Values estimated by a neural network for materials that may not exist (not simulated directly):

With ML-r2SCAN, quasi-harmonic to first order, we obtain for Hf6Cu6NiB12 in #63 a direction-averaged linear expansion coefficient α_L(300 K) computed with the r2SCAN functional of 8 ppm/°C.
Calculations on Li3PbTi2(CN2)6 (11-20) in #162 with ML-DFT (r2SCAN) yield an E_surf of 0.4 J m⁻².
With ML-r2SCAN+rVV10, we obtain for amorphous Sb3Se88Hf9 (remark: a learned potential made the glass) a Young modulus of 15 GPa.
Calculations on SrNbF7 (12-2) in #11 (from the bulk band edges) with ML-hybrid DFT (HSE06) yield a VBM depth below vacuum of 11.1 eV.
With an ML model of a learned potential, we obtain for amorphous Te24As19Se57 a density (d) of 4.7 g cm⁻³.
With ML-DFT (r2SCAN), we obtain for HfBiPdW in #221 a bulk modulus of 139 GPa.
Calculations on Cd3InGa2As3S3 in #25 with ML-r2SCAN+rVV10 yield a directionally averaged lattice thermal conductivity κ_l at 300 K for a monoisotopic composition (Peierls–Boltzmann equation, r2SCAN) of 7 W/mK.
With ML-DFT (r2SCAN), we obtain for amorphous 83.7TeO2-16.3In2O3 (mol%) (remark: a learned potential made the glass) a DC dielectric constant of 18.